Surrogate-model predictions

Q: What does ML-r2SCAN+rVV10 give for GdScO3(100) on a SrZnF4(112) substrate?
A: The work of separation is 1.63 J/m².

Task: estimate the ML-r2SCAN+rVV10 result for Zn(0001) on a Sc5Ge3(10-11) substrate.
Answer: work of separation 1.94 J/m²

Q: What does ML-r2SCAN+rVV10 give for the interface between Sn(100) and N-terminated ε-Fe2N-structured Ta2N(11−21) (remark: this method has passed no lab check, and failed one on pairs that react)?
A: The work of separation is 1.09 J/m².

Task: estimate the ML-r2SCAN+rVV10 result for Sr2Sn(001) on an AgAlSe2(110) substrate.
Answer: work of separation 1.02 J/m²

Task: estimate the ML-r2SCAN+rVV10 result for Ca(001) on B-ended YB2(0001) (aluminium diboride structure) (remark: this method has passed no lab check, and failed one on pairs that react).
Answer: work of separation 3.66 J/m²

Q: What does ML-r2SCAN+rVV10 give for BiOF(001) on a CaTiO3(010) substrate?
A: The work of separation is 1.53 J/m².

Q: What does ML-r2SCAN+rVV10 give for ThIr5(0001) on a LaH2(111) substrate?
A: The work of separation is 3.77 J/m².

Q: What does ML-r2SCAN+rVV10 give for Nb2GaC(0001) on a GaAs(110) substrate (remark: this method failed a lab check: work of separation)?
A: The work of separation is 3.04 J/m².